# Output of a DFT surrogate for known or invented materials (not simulated directly)

* AgNbO3/KTaO3 on BaTiO3(001): an ML model of a dielectric-dependent hybrid + SOC (remark: this method failed a lab check) electron barrier from the first layer into the second 0.64 eV
* β-In0.5Ga1.5O3/β-Al1.25In0.25Ga0.5O3 on β-Ga2O3(010): an ML model of a dielectric-dependent hybrid + SOC (remark: this method failed a lab check) electron barrier from the first layer into the second 1.26 eV